Surrogate-model predictions

Compound  Method  Remark  Work of separation [J m⁻²]
P-6m2 LiPd(10-10) on Fm-3m CaTe(100)  ML-r2SCAN+rVV10  this method failed a lab check: work of separation  1.42
P63mc molybdenum mononitride (11-20)/Fm-3m lithium oxide (111)  ML-r2SCAN+rVV10  this method failed a lab check: work of separation  1.47
Im-3m V(100) on R-3m Pt2Te3(0001)  ML-r2SCAN+rVV10  -  1.92
molybdenum monoboride (112) with a niobium (110) overlayer  ML-r2SCAN+rVV10  this method has passed no lab check, and failed one on pairs that react  4.77
P63mc Ru7B3 (10-10)/P4/mmm PdHg (101)  ML-r2SCAN+rVV10  -  2.96
Pnma ZrPtGe (001)/Cmcm titanium disilicide (021)  ML-r2SCAN+rVV10  -  3.07
Fm-3m Pt(110) on I4/mmm Sr2TiO4(001)  ML-r2SCAN+rVV10  this method failed a lab check: work of separation  1.46
I4/mmm Gd2BiO2(001) on Pm-3m PbTiO3(110)  ML-r2SCAN+rVV10  this method failed a lab check: work of separation  2.45
Pm-3m TiTc (110)/P63/mmc dihafnium sulfide (10-12)  ML-r2SCAN+rVV10  -  3.61
I41/amd molybdenum monoboride (001)/P4132 Ta3Al2C (100)  ML-r2SCAN+rVV10  -  4.41
P63/mmc Ti3SiC2(0001) on Pm-3m LuMg(111)  ML-r2SCAN+rVV10  -  4.12
I4/mmm Dy2O2Te(103) on F-43m InAs(110)  ML-r2SCAN+rVV10  -  0.58
Pnma MoGe2(001) on C2/c BiVO4(010)  ML-r2SCAN+rVV10  this method failed a lab check: work of separation  1.35
P-3m1 Sb2Te (0001)/P-3m1 SrMg2Sb2 (0001)  ML-r2SCAN+rVV10  this method failed a lab check: work of separation  0.37
I4/mmm molybdenum disilicide (001)/P63/mcm Nb5N6 (10-10)  ML-r2SCAN+rVV10  -  3.24
Pnma Ir3Si4 (100)/P4/mmm titanium aluminide (101)  ML-r2SCAN+rVV10  -  3.49
P6/mmm YCu5 (0001)/I4/mcm pentaniobium trisilicide (110)  ML-r2SCAN+rVV10  -  3.49
Pm-3m iron rhodium (100)/R-3m Sb2Te2Se (0001)  ML-r2SCAN+rVV10  this method failed a lab check: work of separation  1.84
Fm-3m nickel (111)/F-43m gallium antimonide (110)  ML-r2SCAN+rVV10  this method failed a lab check: work of separation  2.21
Pnma PdGe(101) on Pnma BaH2(001)  ML-r2SCAN+rVV10  this method failed a lab check: work of separation  1.08
Fm-3m sodium bromide (110)/R-3m copper gallium oxide (01-12)  ML-r2SCAN+rVV10  -  0.38
Pm-3m AuZn (100)/Fm-3m lead sulfide (111)  ML-r2SCAN+rVV10  this method failed a lab check: work of separation  0.85
P63/mmc nickel arsenide (10-11)/I4/mmm SrGa4 (103)  ML-r2SCAN+rVV10  -  1.82
Fm-3m Ag(100) on I41md NbAs(103)  ML-r2SCAN+rVV10  -  1.7
CuPd(110) on ZrSi2(001) (C49 structure)  ML-r2SCAN+rVV10  this method has passed no lab check, and failed one on pairs that react  3.51
R-3c Ni3C(11-23) on P63/mmc TaS2(0001)  ML-r2SCAN+rVV10  -  1.77
P21/c molybdenum dioxide (10-1)/Pmmn ruthenium diboride (110)  ML-r2SCAN+rVV10  -  2.03
Fm-3m VN(100) on Pm-3n V3Sb(111)  ML-r2SCAN+rVV10  -  3.05
I-4 InPS4 (100)/P63mc beryllium oxide (10-10)  ML-r2SCAN+rVV10  -  0.25
Pm-3m MgPd (100)/Fm-3m sodium chloride (100)  ML-r2SCAN+rVV10  this method failed a lab check: work of separation  0.58
P-3m1 MgBe2N2 (10-11)/Immm K2PtS2 (011)  ML-r2SCAN+rVV10  -  0.49
Im-3m tantalum (111)/Fm-3m lead fluoride (111)  ML-r2SCAN+rVV10  this method failed a lab check: work of separation  1.71